Surrogate-model predictions

crystal, symmetry, system, functional, remark, result
4H-SiC, -, Si_C-Li_i complex, ML-HSE06, shallow levels aren't counted, E(+1/-1) − E_VBM 3.02 eV
rutile GeO2, -, Mg_Ge-Se_O complex, estimated HSE06, shallow levels aren't counted, location of ε(0/-1) above the valence band edge 1.74 eV
bixbyite Sc2O3, -, Be on Sc's site next to Mg on Sc's site, estimated HSE06, shallow levels aren't counted, ε(+1/0) referenced to the valence band edge 0.84 eV
2H-WS2, P63/mmc, nearest-neighbor pair of Ta in place of one W atom and La at a W site, ML-predicted HSE06, shallow levels aren't counted, -1/-2 charge-state transition energy above the VBM 0.9 eV
"crystalline InGaZnO4, with Ga and Zn ordered in rows", -, Na_In substitutional defect adjacent to a vacancy left by a missing Zn atom, estimated HSE06, shallow levels aren't counted, transition level above valence band (0/-1) 1.06 eV
zinc-blende SiGe, F-43m, "Si vacancy directly beside substitutional Al on the Ge site, an ordered alloy", ML-predicted HSE06, shallow levels aren't counted, transition level above valence band (-1/-2) 0.77 eV
HfSiO4, I41/amd, Ga_Si-Si_Hf pair, ML-predicted HSE06, shallow levels aren't counted, transition level above valence band (+2/+1) 0.24 eV
zinc-blende InP, F-43m, phosphorus in place of one indium atom beside molybdenum in place of one indium atom, ML-estimated HSE06, shallow levels aren't counted, position of the +1/0 level above the VBM 1.16 eV
alpha-quartz SiO2, P3221, Sn replacing a Si atom paired with substitutional Zn on the Si sublattice, ML-HSE06, shallow levels aren't counted, (-1/-2) level measured from the valence band maximum 2.94 eV
zinc-blende GaP, -, nearest-neighbor pair of a nitrogen atom at an interstitial site and zinc in place of one gallium atom, ML-HSE06, shallow levels aren't counted, E(0/-1) − E_VBM 0.97 eV
wurtzite GaN, P63mc, lithium in place of one gallium atom paired with a vacancy on the gallium site, ML-HSE06, shallow levels aren't counted, (-3/-4) level measured from the valence band maximum 2.61 eV
rutile SnO2, -, Al_Sn-S_O complex, ML-predicted HSE06, shallow levels aren't counted, (+1/-1) level measured from the valence band maximum 1.91 eV